formula	symmetry	functional	cohesive energy [eV/atom]
AuSc3C	#63	ML-DFT-r2SCAN	5.32
GaHf5	#65	ML-DFT-r2SCAN	5.94
Au38Y18Cs	#123	ML-DFT-r2SCAN	4.42
VAg4F10	#121	ML-DFT-r2SCAN	3.52
CdCu3Se4	#215	ML-DFT-r2SCAN	3.10
PdLu2S5	#44	ML-DFT-r2SCAN	4.88
Rh4YCaP4	#123	ML-DFT-r2SCAN	5.30
Mn4Al2O11	#2	ML-DFT-r2SCAN	5.37
SnTl2Pd	#63	ML-r2SCAN+rVV10	3.26
NaBi3Ru2O9	P-3m1	ML-DFT-r2SCAN	4.31
IrSn9Ni12Co2Sr6	#166	ML-DFT-r2SCAN	4.06
Pr4O3Sb2	#42	ML-r2SCAN+rVV10	6.16
CH6GeI3P3	#1	ML-r2SCAN+rVV10	3.07
Ca8Fe4Si12Ni9Sb4Au3	#115	ML-DFT-r2SCAN	4.40
Ni2CoFe6Ga3	#12	ML-r2SCAN+rVV10	4.58
AuPt4La7	#8	ML-DFT-r2SCAN	5.49